Compound & Space group & System & Functional & Remark & Result \\
\hline
BiGaTeO6 & P312 & Mg on Ga's site, in the growth that favours it most & ML-r²SCAN with HSE06 band edges & further charges may be stable & formation energy for E$_{F}$ in the middle of the band gap -0.27 eV \\
SiSeS & P2$_{1}$/c, monoclinic & substitutional P impurity at the Si site & an ML model of the study of a defect (r²SCAN+rVV10, against HSE06's band edges, with one trapped carrier's self-interaction removed) & further charges may be stable & formation energy of the defect with the Fermi level at mid-gap, under growth conditions that favour it 0.97 eV \\
HgZn$_{2}$Be$_{2}$S$_{5}$ & P2$_{1}$, monoclinic & substitutional P impurity at the S site & an ML model of the study of a defect (r²SCAN+rVV10, against HSE06's band edges, with one trapped carrier's self-interaction removed) & further charges may be stable & formation energy of the defect with the Fermi level at mid-gap, under growth conditions that favour it 1.16 eV \\
RbKPbSnBr$_{2}$Cl$_{4}$ & P$\bar{1}$, triclinic & substitutional O impurity at the Cl site & an ML model of the study of a defect (r²SCAN+rVV10, against HSE06's band edges, with one trapped carrier's self-interaction removed) & further charges may be stable & formation energy of the defect with the Fermi level at mid-gap, under growth conditions that favour it 0.71 eV \\
Sc$_{4}$SeS$_{5}$ & C2/m, monoclinic & substitutional O impurity at the Se site, growth conditions giving the lowest defect formation energy & ML-r²SCAN with HSE06 band edges & further charges may be stable & formation energy for E$_{F}$ in the middle of the band gap 1.45 eV \\
Ba$_{2}$Sc$_{2}$(B$_{2}$O$_{5}$)(BO$_{3}$)$_{2}$ & C2/c, monoclinic & B vacancy, growth conditions giving the lowest defect formation energy & ML-r²SCAN with HSE06 band edges & further charges may be stable & formation energy for E$_{F}$ in the middle of the band gap 2.66 eV \\
Al$_{3}$Ga$_{3}$Sb$_{4}$As$_{8}$ & I$\bar{4}$, tetragonal & substitutional C impurity at the As site, growth conditions giving the lowest defect formation energy & ML-r²SCAN with HSE06 band edges & further charges may be stable & formation energy for E$_{F}$ in the middle of the band gap 1.66 eV \\
Y$_{2}$Si$_{3}$O$_{9}$ & P6$_{3}$/m, hexagonal & O vacancy, growth conditions giving the lowest defect formation energy & ML-r²SCAN with HSE06 band edges & further charges may be stable & formation energy for E$_{F}$ in the middle of the band gap 1.36 eV \\